Machine-learning estimates, not calculations

Calculations on a PtSn2(110) [Fm-3m]/ZnSiAs2(110) [I-42d] junction with ML-r2SCAN+rVV10 (remark: this method failed a lab check: work of separation) yield an ideal work of separation (W_sep) of 0.93 J/m².
With ML-r2SCAN+rVV10, we obtain for a TiSi2(021) [Cmcm]/Na2PtO2(011) [Immm] junction (remark: this method failed a lab check: work of separation) an ideal work of separation (W_sep) of 0.67 J/m².
With ML-r2SCAN+rVV10, we obtain for Fm-3m DyH2(111) on P-3m1 BaMg2Bi2(10-11) (remark: this method failed a lab check: work of separation) an ideal work of separation (W_sep) of 0.76 J/m².
Calculations on a Zn2SnO4(011) [Imma] [spinel (111)]/ZrO2(111) [Fm-3m] junction with ML-r2SCAN+rVV10 yield an ideal work of separation (W_sep) of 2.59 J/m².
Calculations on Pm-3m TiRu(110) on P21/c SrBiO3(010) with ML-r2SCAN+rVV10 (remark: this method failed a lab check: work of separation) yield an ideal work of separation (W_sep) of 4.33 J/m².
With ML-r2SCAN+rVV10, we obtain for a CdS(110) [F-43m]/BN(0001) [P63/mmc] junction an ideal work of separation (W_sep) of 0.25 J/m².
Calculations on a V3B4(001) [Immm]/MgCl2(0001) [P-3m1] junction with ML-r2SCAN+rVV10 (remark: this method failed a lab check: work of separation) yield an ideal work of separation (W_sep) of 0.55 J/m².
With ML-r2SCAN+rVV10, we obtain for a ZrH2(112) [I4/mmm]/Mo5Si3(100) [I4/mcm] junction an ideal work of separation (W_sep) of 3.17 J/m².
With ML-r2SCAN+rVV10, we obtain for a Ta2C(10-10) [P-3m1]/Mg3Sb2(01-11) [P-3m1] junction (remark: this method failed a lab check: work of separation) an ideal work of separation (W_sep) of 2.43 J/m².
Calculations on P63/mmc Hf2S(0001) on Fm-3m Co2MnSi(111) with ML-r2SCAN+rVV10 yield an ideal work of separation (W_sep) of 4.61 J/m².
With ML-r2SCAN+rVV10, we obtain for a NaRhO2(10-14) [R-3m]/GeTe(100) [Fm-3m] junction an ideal work of separation (W_sep) of 1.27 J/m².
Calculations on a SnSe(100) [Pnma]/NiF2(100) [P42/mnm] junction with ML-r2SCAN+rVV10 yield an ideal work of separation (W_sep) of 0.39 J/m².
Calculations on a HfW2(111) [Fd-3m]/ZrSe3(001) [P21/m] junction with ML-r2SCAN+rVV10 (remark: this method failed a lab check: work of separation) yield an ideal work of separation (W_sep) of 3.34 J/m².
With ML-r2SCAN+rVV10, we obtain for a CdTe(100) [F-43m]/BaS(100) [Fm-3m] junction an ideal work of separation (W_sep) of 0.61 J/m².
Calculations on a MgPd(110) [Pm-3m]/Tl(10-10) [P63/mmc] junction with ML-r2SCAN+rVV10 yield an ideal work of separation (W_sep) of 1.4 J/m².
Calculations on the OsB2(110)/Al3Sc(111) interface with ML-r2SCAN+rVV10 (remark: this method has passed no lab check, and failed one on pairs that react) yield a separation work of 3.28 J/m².